Machine-learning estimates, not calculations

monoclinic ZrO2, Fe_i(+2) | surrogate r2SCAN | migration barrier: 3.24 eV